Surrogate-model predictions

crystal  symmetry  case  functional  result
HfSiO4  I41/amd  migration of interstitial Au, zircon-type, charge +3  ML-predicted r2SCAN  migration barrier 0.9 eV
SiC  P63mc  Cd on the C site paired with a C vacancy, q = -1, 4H  estimated HSE06  long-range migration barrier 4.36 eV
α-quartz SiO2  -  C_O–V_O pair in the +2 charge state  ML-predicted HSE06  migration enthalpy 3.76 eV
monoclinic ZrO2  -  Sn_i with charge +2  ML-r2SCAN  kinetic barrier to long-range diffusion 2.47 eV
Si  -  Be on the Si site paired with a Si vacancy in the -1 charge state, diamond-cubic  ML-estimated r2SCAN  long-range migration barrier 1.71 eV
ZnSe  F-43m  In atom at an interstitial site [+3], zinc-blende  estimated HSE06  hopping barrier for long-range diffusion 1.31 eV
W  Im-3m  vacancy-assisted O on W sites (with V_W), bcc  surrogate r2SCAN  activation energy for migration 1.77 eV
Cu2O  Pn-3m  +3 state of diffusing Sb interstitials, cuprite  ML-r2SCAN  activation energy for migration 0.94 eV
ZnTe  F-43m  Fe migration by the interstitial mechanism, zinc-blende, charge 0  ML-predicted r2SCAN  migration barrier 0.55 eV
GaSb  F-43m  +2 state of S_i, zinc-blende  ML-estimated r2SCAN  migration barrier 1.13 eV
wurtzite BeO  -  interstitial S atom [+2]  surrogate HSE06  migration barrier 1.85 eV
GeO2  -  Mo interstitial with charge +4, α-quartz  ML-predicted r2SCAN  migration barrier 1.25 eV
ZrN  Fm-3m  strontium hopping via vacancies, rock-salt, on N's site, paired with a vacancy of N  surrogate r2SCAN  diffusion barrier 3.33 eV
β-Ga2O3  -  N_int^-1  ML-predicted r2SCAN  diffusion barrier 1.34 eV
GaN  -  Sr on Ga moving with a neighbouring V_Ga with charge -4, wurtzite  ML-HSE06  kinetic barrier to long-range diffusion 2.66 eV
In2O3  -  +2 state of Fe_In with a neighbouring V_In, bixbyite  ML-predicted r2SCAN  migration energy 2.67 eV
β-Si3N4  -  -1 state of As substituting N and migrating via a N vacancy  estimated r2SCAN  migration enthalpy 4.87 eV
AlAs  F-43m  migration of interstitial Te, zinc-blende, charge 0  ML-estimated r2SCAN  migration barrier 1.14 eV
YF3  -  Ni in interstitial configuration in the +3 charge state, orthorhombic  estimated r2SCAN  migration barrier 1.92 eV
ZnO  P63mc  Se on O moving with a neighbouring V_O, q = +2, wurtzite  ML-predicted HSE06  migration enthalpy 1.84 eV
ZrSiO4  I41/amd  In(i) carrying total charge +1, zircon-type  estimated r2SCAN  energy barrier for diffusion (excluding formation) 0.19 eV
Y3Al5O12  Ia-3d  interstitial Cr atoms in the 0 charge state, garnet  surrogate r2SCAN  migration barrier 0.75 eV
HfO2  P21/c  Cd migration by the interstitial mechanism, monoclinic, charge +2  ML-r2SCAN  hopping barrier for long-range diffusion 2.51 eV
diamond  -  +2 state of interstitial Be atoms  estimated r2SCAN  long-range migration barrier 0.86 eV
BAs  F-43m  Bi in interstitial configuration with charge +3, zinc-blende  ML-predicted r2SCAN  hopping barrier for long-range diffusion 2.43 eV
Al2O3  R-3c  Re on the Al site paired with a Al vacancy in charge state -2, corundum  ML-estimated r2SCAN  energy barrier for diffusion (excluding formation) 2.87 eV
CdTe  F-43m  migration of interstitial Au, zinc-blende, charge +3  ML-estimated HSE06  hopping barrier for long-range diffusion 0.95 eV
YOF  -  interstitial Ta atom, q = +1, rhombohedral  surrogate r2SCAN  energy barrier for diffusion (excluding formation) 1.7 eV
Sc2O3  -  O-site Te with an adjacent O vacancy in charge state +2, bixbyite  ML-predicted r2SCAN  migration barrier 2.36 eV
TiC  Fm-3m  Ga migration by the vacancy mechanism, rock-salt, on Ti's site, paired with a vacancy of Ti  ML-r2SCAN  diffusion barrier 4.73 eV
InGaAs2  P-4m2  H on interstitial sites with charge -1, ordered zinc-blende  ML-estimated HSE06  migration barrier 0.75 eV
BN  P63/mmc  Cl migration by the vacancy mechanism, hexagonal, on N's site, paired with a vacancy of N, charge +1  surrogate r2SCAN  activation energy for migration 5.91 eV